Estimates for ideal, clean interfaces

## cubic Nb₃Pt(111)/cubic K(111) stack
surrogate r2SCAN+rVV10 results
ideal work of separation: 1.2 J/m^2

## monoclinic Ni₃Sn₄(100)/tetragonal SrMoO₄(001) stack
surrogate r2SCAN+rVV10 results
remark: this method failed a lab check: work of separation
ideal work of separation: 0.82 J/m^2

## P63/mmc Dy(0001) on Cmcm TaB(001)
surrogate r2SCAN+rVV10 results
ideal work of separation: 3.51 J/m^2

## hexagonal Ti₃AlC₂(0001)/orthorhombic BaCu₂S₂(100) stack
surrogate r2SCAN+rVV10 results
remark: this method failed a lab check: work of separation
ideal work of separation: 3.58 J/m^2

## tetragonal AlGaAs₂(001) [zincblende (100)]/orthorhombic Sb₂Se₃(100) stack
surrogate r2SCAN+rVV10 results
ideal work of separation: 0.41 J/m^2

## orthorhombic MgTe₂O₅(001)/tetragonal HfO₂(100) stack
surrogate r2SCAN+rVV10 results
ideal work of separation: 0.75 J/m^2

## rhombohedral Sb(0001)/cubic PdCu₃(100) stack
surrogate r2SCAN+rVV10 results
ideal work of separation: 1.66 J/m^2

## hexagonal Tl(0001)/cubic InTe(100) stack
surrogate r2SCAN+rVV10 results
ideal work of separation: 0.69 J/m^2